Formula	Space group	System	Theory	E_vac − E_F [eV]
Ba-Pd-Al compound BaPd₂Al₉	#191	(0001)-oriented surface	ML-r²SCAN	3.48